* Ge2 La6 S14 Sr1 [P3, trigonal]: ML-r2SCAN elastic tensor component C44 35.4 GPa
* In2 O1 Pb4 [I4/mmm, tetragonal]: ML-r2SCAN+rVV10 elastic tensor component C44 8.3 GPa